Estimates, from a fitted model

compound | ML-estimated coefficient of thermal conductivity [W/(m K)]
Mg3Cu4Sn2Te9 is 1.98
KAl2Ga6AgSe13 is 0.73
Ni2TeS3 is 4.59
Ca5Fe2F16 is 2.79
Sr6Mn3GaSb9 is 1.03
Zn0.91Be0.09Se is 5.6
Mn6Pd16P7 is 10.8
FeBi2S3BrCl2 is 0.86